Machine-learning estimates, not calculations

Task: estimate the estimated HSE06 result for N on Si's site next to interstitial Cl in 3C-SiC.
Answer: binding energy for all-neutral constituents 2.49 eV